Surrogate-model predictions

Compound; Functional; Remark; Result
tetragonal Ta₂Se(001) deposited on tetragonal AuBr(001); estimated r2SCAN+rVV10; this method failed a lab check: work of separation; work of separation per unit area 0.31 J/m2
Ce(001) on top of N-terminated TaN(101̄2) (tungsten carbide type); estimated r2SCAN+rVV10; this method has passed no lab check, and failed one on pairs that react; interface separation energy 3.89 J/m2
Fm-3m Co(111) on Im-3m W(100); estimated r2SCAN+rVV10; -; work of separation per unit area 5.03 J/m2
Cmcm YGe(111) on P4/mmm CuAu(101); estimated r2SCAN+rVV10; -; work of separation per unit area 2.19 J/m2
Sn(100) on HfO2(111) (baddeleyite structure); estimated r2SCAN+rVV10; this method failed a lab check: a work of adhesion's change between two substrates; interface separation energy 0.48 J/m2
Fm-3m AgCl(110) on Pnma PbCl2(100); estimated r2SCAN+rVV10; -; work of separation per unit area 0.4 J/m2
cubic Cu(100) deposited on tetragonal ZnSnAs₂(100); estimated r2SCAN+rVV10; this method failed a lab check: work of separation; work of separation per unit area 1.92 J/m2
P6/mmm YbSi2(11-20) on P63/mmc Ta3AlC2(0001); estimated r2SCAN+rVV10; -; work of separation per unit area 3.38 J/m2
tetragonal LiOH(001) deposited on hexagonal CuI(112̄0); estimated r2SCAN+rVV10; -; work of separation per unit area 0.18 J/m2
P63/mmc PdTe(10-10) on I4/mcm CuAl2(211); estimated r2SCAN+rVV10; -; work of separation per unit area 1.64 J/m2
cubic LaRh₂(111) deposited on cubic Co₂FeAl(111); estimated r2SCAN+rVV10; -; work of separation per unit area 3.19 J/m2
tetragonal BaO₂(001) deposited on tetragonal CuGaSe₂(110); estimated r2SCAN+rVV10; -; work of separation per unit area 0.51 J/m2
hexagonal HfB₂(101̄1) deposited on orthorhombic NbB(010); estimated r2SCAN+rVV10; -; work of separation per unit area 4.38 J/m2
I4/mcm Hf2Si(101) on P4/mmm NbIr(110); estimated r2SCAN+rVV10; -; work of separation per unit area 4.4 J/m2
orthorhombic Ag₃Sn(001) deposited on tetragonal V₅Si₃(100); estimated r2SCAN+rVV10; -; work of separation per unit area 2.71 J/m2
CoAl(110) on top of β-NaFeO2-structured MgSiN₂(100); estimated r2SCAN+rVV10; this method failed its lab check; interface separation energy 2.15 J/m2
P-6m2 InSe(0001) on I-42d CuBS2(110); estimated r2SCAN+rVV10; -; work of separation per unit area 0.25 J/m2
TaN(112̄0) [P6̄m2] deposited on tetragonal Mo₅Ge₃(110); estimated r2SCAN+rVV10; -; work of separation per unit area 3.67 J/m2
orthorhombic CaAg(001) deposited on tetragonal BaHfN₂(001); estimated r2SCAN+rVV10; this method failed a lab check: work of separation; work of separation per unit area 0.73 J/m2
hexagonal Hf(0001) deposited on tetragonal W₂B(101); estimated r2SCAN+rVV10; -; work of separation per unit area 5.38 J/m2
tetragonal GdVO₄(100) deposited on cubic SnF₃(111); estimated r2SCAN+rVV10; -; work of separation per unit area 0.5 J/m2
cubic TmTl(111) deposited on rhombohedral PtCoO₂(0001); estimated r2SCAN+rVV10; -; work of separation per unit area 4.86 J/m2
cubic V₃Si(110) deposited on orthorhombic CaAg(001); estimated r2SCAN+rVV10; -; work of separation per unit area 2.29 J/m2
hexagonal TaB₂(101̄1) deposited on cubic Ti₃AlC(110); estimated r2SCAN+rVV10; -; work of separation per unit area 4.46 J/m2
cubic Ag(110) deposited on hexagonal Zr(101̄1); estimated r2SCAN+rVV10; -; work of separation per unit area 2.88 J/m2
SiO₂(110) [I4̄2d] deposited on tetragonal Zr₃GeO₈(001); estimated r2SCAN+rVV10; -; work of separation per unit area 2.72 J/m2
P-3m1 Sb2Te(0001) on P63/mmc SrIn2P2(0001); estimated r2SCAN+rVV10; this method failed a lab check: work of separation; work of separation per unit area 1.21 J/m2
tetragonal WSi₂(001) deposited on hexagonal Hf(0001); estimated r2SCAN+rVV10; -; work of separation per unit area 4.48 J/m2
orthorhombic TiGe₂(111) deposited on tetragonal K₂PtCl₄(111); estimated r2SCAN+rVV10; this method failed a lab check: work of separation; work of separation per unit area 0.39 J/m2
hexagonal Ho(0001) deposited on rhombohedral Ba₃Nb₂O₈(0001); estimated r2SCAN+rVV10; this method failed a lab check: work of separation; work of separation per unit area 1.2 J/m2
P63/mmc Dy(0001) on Pm-3m SrTl(111); estimated r2SCAN+rVV10; -; work of separation per unit area 1.73 J/m2
orthorhombic Cr₃C(001) deposited on orthorhombic NiGe(001); estimated r2SCAN+rVV10; -; work of separation per unit area 4.6 J/m2